A fitted model's guesses for known or invented materials (not calculations)

ML-r2SCAN+rVV10 run on CrGeS3 [R-3] finished: splitting between the lowest CB and the next like-spin CB = 0.07 eV
ML-r2SCAN+U run on radium scandium plutonium oxide Ra2ScPuO6 [Fm-3m] finished: splitting between the lowest CB and the next like-spin CB = 0.02 eV